B6Bi [R-3m], Sn on Bi's site, in the growth that favours it most; ML-r²SCAN with HSE06 band edges (remark: further charges may be stable); midgap formation energy: 0.39 eV
tetragonal ordered ZnSn₀.₅Si₀.₅P₂ [I-4], Sn vacancy, under the most favorable growth conditions for the defect; ML-r²SCAN with HSE06 band edges (remark: further charges may be stable); midgap formation energy: 2.74 eV
tetragonal Zr₃GeO₈ [I-42m], O interstitial, under the most favorable growth conditions for the defect; ML-r²SCAN with HSE06 band edges (remark: further charges may be stable); midgap formation energy: 2.54 eV
Ca2MgO3 [P-3m1], interstitial H, in the growth that favours it most; ML-r²SCAN with HSE06 band edges (remark: further charges may be stable); midgap formation energy: 1.52 eV
tetragonal ordered Hg₀.₄Cd₀.₄Zn₀.₂S [I-4m2], Cd vacancy, under the most favorable growth conditions for the defect; ML-r²SCAN+rVV10 with HSE06 band edges (remark: further charges may be stable); midgap formation energy: 1.71 eV
Li3Ce2YSe6 [C2/m], Fe on Y's site, in the growth that favours it most; ML-r²SCAN with HSE06 band edges (remark: further charges may be stable); midgap formation energy: 0.39 eV
Zn4O(AsO4)2 [P21/c], interstitial H, in the growth that favours it most; ML-r²SCAN with HSE06 band edges (remark: further charges may be stable); midgap formation energy: -0.05 eV
orthorhombic K₃In₂As₃ [Cmce], In vacancy, under the most favorable growth conditions for the defect; ML-r²SCAN+rVV10 with HSE06 band edges (remark: further charges may be stable); midgap formation energy: 1.65 eV
rhombohedral CuGePS [R3m], Ni substituting for Cu, under the most favorable growth conditions for the defect; ML-r²SCAN with HSE06 band edges (remark: further charges may be stable); midgap formation energy: 0.88 eV
triclinic ordered Rb₁.₂₅Cs₀.₇₅MoO₄ [P1], Cs interstitial, under the most favorable growth conditions for the defect; ML-r²SCAN with HSE06 band edges (remark: further charges may be stable); midgap formation energy: -0.23 eV
orthorhombic CaTi₂O₅ [Pbam], N substituting for O, under the most favorable growth conditions for the defect; ML-r²SCAN with HSE06 band edges (remark: further charges may be stable); midgap formation energy: 2.08 eV
Ge2TeSe [Pm], Al on Ge's site, in the growth that favours it most; ML-r²SCAN+rVV10 with HSE06 band edges (remark: further charges may be stable); midgap formation energy: 1.07 eV